Estimates, from a fitted model

Columns: ML-estimated a-axis length [Å]; ML-estimated thermal conductivity [W/(m K)]; ML-estimated volume per atom [Å³]; ML-estimated modulus of compression [GPa]; ML-estimated melting point [K]
DyTeF (#129): 4.102 2.45 21.8 64 1689
V2P0.7S0.3C (P63/mmc): 3.151 21.3 11.23 211 2246
Ni4GdAs2 (#136): 7.28 9.2 14.31 136 1510
BiGd2Te2 (#139): 4.506 9.3 31.3 48.0 1687
Ir0.27Mo0.73 (#225): 5.215 16.3 15.21 303 2307
Sr0.97Eu0.03TiO3 (#99): 3.841 7.3 11.95 162 2193
Dy2B2In4Ni (#139): 4.563 27.9 18.42 94 1402
BeS3 (#221): 6.39 5.1 19.53 27.8 808
BLu3MoO9 (P63): 8.45 2.05 11.94 127 1758
SrFe2As1.2P0.8 (I4/mmm): 3.908 3.23 18.03 71 1588
Na0.1Li0.9Br (#225): 6.56 1.14 21.7 25.3 785
CoIn4 (#142): 7.47 20.3 22.1 68 733
V3HoC (#221): 4.093 16.5 14.56 144 1954